ML-HSE06 hybrid DFT gives a vacant As site in SiAs2Te4 in R-3m (remark: further charges may be stable) a charge-state transition level (0/-) referenced to the VBM of 0.0 eV.
ML-r²SCAN with HSE06 band edges predicts that N replacing O in gallium orthovanadate (GaVO4) in Cmcm (remark: further charges may be stable) has a charge-state transition level (0/-) referenced to the VBM of 2.3 eV.
ML-r²SCAN+rVV10 with HSE06 band edges gives Ni replacing Al in CdAlSbS in R3m (remark: further charges may be stable) a charge-state transition level (0/-) referenced to the VBM of 0.5 eV.
ML-r²SCAN with HSE06 band edges predicts that N on O's site in Ba(ClO3)2·H2O in C2/c (remark: further charges may be stable) has a charge-state transition level (0/-) referenced to the VBM of 3.0 eV.